ML-r2SCAN predicts that Cs2TiTeO6 [R3, No. 146] has an electronic permittivity by r2SCAN of 3.5. ML-r2SCAN predicts that Mn3RhGaBe2Ge2 [Amm2, No. 38] has a phonon-limited resistivity at 300 K of 56 μΩ cm. ML-r²SCAN with HSE06 band edges predicts that V3Pd on Ga2AsP(001) (remark: this method failed a lab check) has an electron barrier of 1.0 eV. ML-r²SCAN+rVV10 predicts that Ba3Sr3Sb2AsP [C2/c, No. 15] has a hole mass of 1.1 m_e. ML-r²SCAN+rVV10 with HSE06 band edges predicts that GeSe(100) (Pnma) contacted by PtTe(0001) (R-3m) (remark: this method failed a lab check) has an electron barrier of 1.0 eV. ML-r²SCAN+U predicts that La2Sr2O5 [Cmcm, No. 63] has an estimated band gap of 3.6 eV. ML-r²SCAN+rVV10 predicts that amorphous Al85B15 oxide (remark: a learned potential made the glass) has a formation energy of -3.1 eV/atom. ML-r2SCAN predicts that Y6CoPt4 [Pnma, No. 62] has a formation energy of -1.0 eV/atom. ML-r²SCAN+rVV10 predicts that amorphous Mo76Sc16Hf8 oxide (remark: a learned potential made the glass) has a formation energy of -2.6 eV/atom. ML-r2SCAN gives a-Hf0.25B0.19P0.56 (remark: a learned potential made the glass) a formation energy of -0.6 eV/atom. ML-r2SCAN predicts that LaCu [Pnma] has a phonon-limited resistivity at 300 K of 86 μΩ cm. ML-r2SCAN gives Sr2PtPbAuF12 [P2_1, No. 4] a hole mass of 19 m_e. ML-r²SCAN with HSE06 band edges gives La on Ca's site in Ca2MgO3 [P-3m1] (in the growth that favours it most) (remark: further charges may be stable) a formation energy with Fermi level in mid gap of -0.4 eV. ML-r2SCAN predicts that Ca5SnV12O36 [C2/m, No. 12] has an estimated band gap of 1.4 eV. ML-r2SCAN gives HfTiCu2Si2 [P-3m1, No. 164] a phonon-limited resistivity at 300 K of 30 μΩ cm. ML-r²SCAN+rVV10 predicts that a-Sn0.76Zn0.16Hf0.08O1.84 (remark: a learned potential made the glass) has a formation energy of -1.9 eV/atom.